Rough figures, taken from calculations and perturbed at random

[approximate HSE06 hybrid DFT] diamond cubic elemental silicon, Ge–vacancy pair (V_{Si}–Ge_{Si}): complex binding energy ((Ge_{Si}–V_{Si})′ from Ge_{Si}× + V_{Si}′, positive means attraction) = 0.59 eV
[approximate HSE06 hybrid DFT] rutile tin(IV) oxide, complex formed by Sb at the Sn position and Nb at the Sn position (Sb_{Sn}–Nb_{Sn}): complex binding energy ((Nb_{Sn}–Sb_{Sn})•• from Nb_{Sn}• + Sb_{Sn}•, positive means attraction) = 0.19 eV